Surrogate-model predictions

compound  case  theory  remark  transition level above valence band (0/-1) [eV]
m-HfO2  chromium–tungsten defect pair (Cr(i)–W(Hf))  ML-HSE  shallow levels aren't counted  4.56